# Estimates from a network trained on simulations for real and hypothetical materials

* MgV2Cu4NiTe8 (#2): ML-r2SCAN+rVV10 longitudinal sound speed 3.11 km/s
* NbFe2La9 (P4/mmm): ML-r2SCAN longitudinal sound speed 2.94 km/s
* CaNiRhGa2 (#119): ML-r2SCAN longitudinal sound speed 4.80 km/s
* LiBi2 (C2/m): ML-r2SCAN longitudinal sound speed 2.23 km/s
* ZrCu12 (#204): ML-r2SCAN longitudinal sound speed 5.03 km/s
* Ge2KTaTe4 (#2): ML-r2SCAN+rVV10 longitudinal sound speed 2.73 km/s
* Hg6CaGa (Pm-3): ML-r2SCAN longitudinal sound speed 2.30 km/s
* BVPd6 (#123): ML-r2SCAN longitudinal sound speed 5.20 km/s
* GdBaPt2Ge4 (#38): ML-r2SCAN longitudinal sound speed 3.91 km/s
* Ba3CoRuO6 (#15): ML-r2SCAN+U longitudinal sound speed 5.00 km/s
* La2In3Ga3 (Pmmm): ML-r2SCAN longitudinal sound speed 3.85 km/s
* BaCa(CS3)2 (#26): ML-r2SCAN longitudinal sound speed 4.08 km/s
* Sc2IrAl8 (#123): ML-r2SCAN longitudinal sound speed 6.88 km/s
* LiCu5Ga6 (#71): ML-r2SCAN longitudinal sound speed 4.34 km/s
* TmHf5Ir3Pt3 (#164): ML-r2SCAN longitudinal sound speed 3.76 km/s
* La4Sc2In2Fe4Te5 (#122): ML-r2SCAN longitudinal sound speed 4.10 km/s